Compound  Symmetry  Case  Functional  Remark  Result
ZnRuSr₂  P2₁/m  -  ML-DFT-r2SCAN  -  modulus of rigidity (G) 16.6 GPa
Tl8K8Pb15IrBr48  P1  -  ML-r²SCAN+rVV10  -  E_f -1.14 eV atom⁻¹
Cu₂Ti₂Sr₆O₁₁  Cmc2₁  Sr_Ti + Ti_Sr antisite pair, charge: 0  ML-DFT-r2SCAN  -  energy cost of swapping two nearby atoms 2.89 eV
Sn₃ZnSrSb₄  Fmm2  neutral vacant Sb site, Sb-rich limit  ML-r²SCAN+rVV10  -  E_form 1.17 eV
In0.5Ga0.5As/In0.125Ga0.875As0.4375P0.5625 on InP(001)  -  -  ML-HSE06 with spin–orbit coupling  this method failed a lab check  ΔEc (In₀.₁₂₅Ga₀.₈₇₅As₀.₄₃₇₅P₀.₅₆₂₅ relative to In₀.₅Ga₀.₅As) 0.39 eV
Y₄C₂O  Imma  -  ML-DFT-r2SCAN  -  Drude plasma frequency 2.22 eV
amorphous Fe33B36Co19Sr12  -  -  ML-DFT-r2SCAN  a learned potential made the glass  formation energy per atom 0.00 eV atom⁻¹
amorphous Fe53B47 oxide  -  -  ML-r²SCAN+rVV10  a learned potential made the glass  formation energy per atom -2.31 eV atom⁻¹
PtRhMnSc  I-4m2  -  ML-DFT-r2SCAN  -  Drude plasma frequency 3.30 eV
RuHgO₃  Pnma  vacancy-mediated O self-diffusion, path: the easiest  ML-r²SCAN on a learned potential's paths  -  barrier height for migration 1.20 eV
diamond(110)–YRh₂ interface  -  -  ML-DFT-r2SCAN  -  interfacial energy γ 4.23 J/m^2
La(001)–SrF₂(111) interface  -  -  ML-r²SCAN+rVV10  this method failed a lab check  interface separation energy 0.61 J/m^2